Machine-learning estimates (not simulated directly):

compound, space group, theory, maximum Drude plasma frequency [eV]
Sc5LiNi6, Cmmm, ML-DFT (r2SCAN), 5.66
NiPt4Au4, I4/mmm, ML-DFT (r2SCAN), 5.51
ScAl2W, P4/mmm, ML-DFT (r2SCAN), 5.09
Cr4AlSi, P4/mmm, ML-DFT (r2SCAN), 2.57